Properties predicted by machine learning (not calculations)

ML-r²SCAN gives RbLi2TaNb2O9 [P2_1] a m*_DOS (electrons) of 2.20 m_0. ML-r²SCAN gives Sr2MnO2Se2 [P-4m2] a m*_DOS (electrons) of 2.9 m_0. ML-r²SCAN+rVV10 predicts that CsAgHfSe3 [P2_1/m] has a m*_DOS (electrons) of 1.27 m_0. ML-r²SCAN+rVV10 gives Rb2SnP2 [Ibam] a m*_DOS (electrons) of 0.91 m_0. ML-r²SCAN+U gives Ba2HgMoO6 [P42/mnm] a m*_DOS (electrons) of 1.83 m_0. ML-r²SCAN+U gives MnCrO(SbO4) [C2/c] a m*_DOS (electrons) of 2.23 m_0. ML-r²SCAN+rVV10 gives (NH4)2TiP4O13 [P-1] a m*_DOS (electrons) of 19.2 m_0. ML-r²SCAN+rVV10 predicts that Si3H15C15Br2O4 [Cmce] has a m*_DOS (electrons) of 5.8 m_0. ML-r²SCAN predicts that Ba3GeO5 [P2_1] has a m*_DOS (electrons) of 0.43 m_0. ML-r²SCAN+rVV10 gives AgPS [C2/c] a m*_DOS (electrons) of 0.68 m_0. ML-r²SCAN+rVV10 gives C6H8Cd2I2N2 [P-1] a m*_DOS (electrons) of 2.7 m_0. ML-r²SCAN predicts that Tl2KTcO4 [I-4] has a m*_DOS (electrons) of 3.1 m_0. ML-r²SCAN+rVV10 gives C5H11Cl2BrO2PtS [P1] a m*_DOS (electrons) of 7.2 m_0. ML-r²SCAN+rVV10 predicts that KAl2GeAs [P6_3mc] has a m*_DOS (electrons) of 0.85 m_0. ML-r²SCAN predicts that Cs3GeF5 [P4/mbm] has a m*_DOS (electrons) of 2.9 m_0. ML-r²SCAN+rVV10 gives C18H18P2O8 [P-1] a m*_DOS (electrons) of 6.6 m_0. ML-r²SCAN+U+rVV10 predicts that Cu2BrCl3 [C2/m] has a m*_DOS (electrons) of 10.2 m_0. ML-r²SCAN+rVV10 gives SbCl4F [P-1] a m*_DOS (electrons) of 0.94 m_0. ML-r²SCAN+U predicts that cobalt metavanadate (CoV2O6) [Cm] has a m*_DOS (electrons) of 6.1 m_0. ML-r²SCAN predicts that BaRaTe3 [Cmc2_1] has a m*_DOS (electrons) of 1.36 m_0. ML-r²SCAN predicts that KLi4YNb4O11 [P-1] has a m*_DOS (electrons) of 4.5 m_0. ML-r²SCAN+rVV10 gives Ba3InBi3 [P6_3/m] a m*_DOS (electrons) of 0.71 m_0. ML-r²SCAN+rVV10 predicts that TlCdInBr4 [P21/m] has a m*_DOS (electrons) of 1.06 m_0. ML-r²SCAN gives Mg2ZnF6 [Pnnm] a m*_DOS (electrons) of 0.55 m_0.